Estimates, from a fitted model

For each compound: ML-estimated total thermal conductivity [W/(m K)]; ML-estimated bulk modulus [gigapascals]; ML-estimated volume per atom [Å³]; ML-estimated ΔH_f [eV/atom]; ML-estimated Young's modulus E [GPa]
CuAs$_{2}$S$_{3}$: 1.8 31 21.1 -0.23 48.7
SrGa$_{4}$Se$_{7}$: 0.70 40 25.4 -1.0 55
RbKSe: 1.5 17 38.5 -1.3 20.0
Li$_{2}$CdSn$_{2}$S$_{6}$: 1.7 35 22.7 -0.8 44.4
Ag2Lu2B2TeO10: 1.7 130 12.13 -2.3 122
Tl$_{3}$Sb$_{0.5}$As$_{0.5}$Se$_{3}$: 0.29 20 29.1 -0.33 16.1
TiCo$_{0.95}$Ru$_{0.05}$Sb: 17 140 16.88 -0.64 192
ZrMnSnSe5: 1.4 40 24.7 -0.9 50
cesium tetrafluoroaurate: 0.9 18 20.1 -1.9 19.7
YNO$_{4}$: 4.4 90 11.80 -1.8 91
ZnO0.9Se0.1: 10 130 12.91 -1.7 110
La$_{4}$NCl$_{3}$Se$_{3}$: 1.2 57 25.4 -2.4 68
cubic Zr$_{1.12}$Pt$_{0.98}$Ge$_{0.27}$Sb$_{0.63}$ (F$\bar{4}$3m): 4.7 150 19.85 -1.1 162
H$_{3}$AlS$_{3}$: 2.4 11 18.22 -0.58 18.0
Pr$_{2}$Ta$_{3}$O$_{9}$F$_{3}$: 1.7 130 13.37 -3.5 158
Li3Cd3Ge3As7: 2.0 51 21.9 -0.29 69
GeTePdSe2: 2.1 29 25.2 -0.32 35.8
Ba$_{2}$GdInO$_{5}$: 1.9 100 17.32 -2.9 117
CaCd$_{2}$Bi$_{2}$: 1.3 41 29.7 -0.39 42.7
Na$_{2}$Mn$_{3}$CoO$_{8}$: 3.2 90 11.23 -1.9 110
cubic YSP (F$\bar{4}$3m): 3.5 90 19.68 -1.8 133
Rb$_{2}$Zn$_{2}$Hg$_{3}$B$_{4}$O$_{12}$: 1.5 46 14.90 -1.9 48.4
La(YS$_{2}$)$_{3}$: 1.7 75 23.5 -2.4 85
Zr0.95Ga0.05Br2.87: 0.9 17 31.2 -1.6 23.6